# Learned estimates of DFT results for real and hypothetical materials (not first-principles results)

formula; space group; case; method; remark; result
melt-quenched amorphous SiSrScON (22.9 at.% Si, 16.5 at.% Sr, 3 at.% Sc, 39.2 at.% O and 18.4 at.% N); -; -; ML-DFT-r2SCAN; a learned potential made the glass; predicted band gap including tail states 3.15 eV
Au2CdSn(100) surface; Pm; -; ML-RPBE; -; RPBE adsorption energy of OOH 3.86 eV
melt-quenched amorphous Se-Te-Sb-Ge (32 at.% Te, 11 at.% Sb and 10 at.% Ge, balance Se); -; -; an ML model of a learned potential; -; density (d) 4.94 g/cc
Al7Cu14Fe2Ni4Zn9; I4/mmm; -; ML-DFT-r2SCAN; -; intrinsic resistivity at 300 K 12.4 μΩ·cm
Al(111) coating on AlF3(10−10); -; -; ML-r²SCAN+rVV10 with HSE06 band edges; -; n-type SBH 1.97 eV
Ca23ZnSn4O32; Cmmm; (010) surface, from the bulk band edges; ML-DFT-HSE06; -; VBM depth below vacuum 5.37 eV
melt-quenched amorphous silicon boron calcium oxide (Si0.58B0.29Ca0.13O1.725); -; -; ML-r²SCAN+rVV10; a learned potential made the glass; Young's modulus 53 GPa
Ho4PbSi3; Pmm2; neutral Si vacancy, Si-rich; ML-DFT-r2SCAN; -; energy of formation 2.33 eV